Estimates for ideal, clean interfaces

- tetragonal InGaAs$_2$(100) [zincblende (110)] deposited on trigonal BaZnO$_2$(01-12): surrogate r2SCAN+rVV10 work of separation 1.06 J/m²